To the reader: each result here is what a machine-learned model estimates the named functional would give, not a calculation or measurement. Some random noise has been added.

At the ML-predicted DFT-HSE06 level, the complex binding energy (energy cost of separating the pair) for neutral defects for a nearest-neighbor Ni_Ge–Co_i pair in diamond-cubic Ge (Fd-3m) is about 1.3 eV.
The binding energy E_b (> 0 is attractive) for neutral pair from neutral constituents for Ga_Ge–Ta_i in zinc-blende SiGe (alloy in an ordered configuration), according to ML-predicted DFT-HSE06, is 1.5 eV.
The table lists the ML-predicted DFT-HSE06 pair binding energy (energy cost of separating the pair) for neutral defects for a vacancy of Ge next to interstitial W in diamond-cubic Ge (Fd-3m) as 2.96 eV.
The table lists the ML-predicted DFT-HSE06 total association energy (energy released when the vacancy and all dopants come together, all species neutral) for a cluster of three Bi and one Ga substituted next to a vacancy in diamond cubic Si as 6.6 eV.
The ML-predicted DFT-HSE06 prediction for the interstitial trapping energy of the complex formed when an extra vanadium atom between lattice sites joins a cluster of three S substituted next to a vacancy in diamond-cubic Ge (Fd-3m) (remark: all defects neutral) is 2.9 eV.
